Approximate values from a learned model for real and hypothetical materials:

Compound & Space group & Method & Remark & Result \\
\hline
amorphous Al64Si36 oxynitride with 49% N & - & ML-r2SCAN+rVV10 & a learned potential made the glass & dens. 3.0 g/cc \\
ScYb2Mn3C6 & Amm2 & ML-r2SCAN meta-GGA & - & formation energy per atom -0.3 eV atom⁻¹ \\
InxGa1−xAs (x = 0.5625)/Hg0.0625Cd0.8125Mg0.125S0.8125Se0.1875, (110) orientation, at the in-plane lattice constant of InP & - & ML-HSE06 + SOC & this method failed a lab check & conduction band discontinuity ΔEc (positive if higher in Hg0.0625Cd0.8125Mg0.125S0.8125Se0.1875) 0.1 eV \\
germanium monoselenide & R-3m & ML-HSE06 hybrid DFT & - & electronic contribution to the dielectric constant 13 \\
TiOs in contact with Ge(001) & - & ML-r2SCAN meta-GGA & - & interface energy E_int 1.3 J/m^2 \\
film of amorphous Si0.8Cd0.2O1.8 on 4H-SiC & - & ML-r2SCAN with hybrid band edges & a learned potential made the glass; this method failed a lab check & conduction band discontinuity ΔEc (positive if higher in Si0.8Cd0.2O1.8) 1.2 eV \\
a-MgSiTiYOx (Mg:Si:Ti:Y = 33:24:25:18) & - & an ML model of a learned potential & - & dens. 3.7 g/cc \\
a-Ge–Si–Te (21 at.% Ge, 45 at.% Si and 34 at.% Te) & - & ML-r2SCAN+rVV10 & a learned potential made the glass & dens. 4.3 g/cc \\
Ba3V(BO3)3 & R-3 & ML-r2SCAN+U & - & formation energy per atom -3.0 eV atom⁻¹ \\
Sc16Si2Ni8Pd3 & R-3m & ML-r2SCAN meta-GGA & - & formation energy per atom -0.6 eV atom⁻¹ \\
NbAl3 in contact with ZnO(0001) & - & ML-r2SCAN with HSE06 band edges & this method failed a lab check & electron injection barrier -0.6 eV \\
a-Ge–As–Sb–Se–S (16 at.% Ge, 20 at.% As, 15 at.% Sb, 11 at.% Se and 38 at.% S) & - & ML-r2SCAN+D3 & a learned potential made the glass & energy of formation per atom -0.1 eV atom⁻¹ \\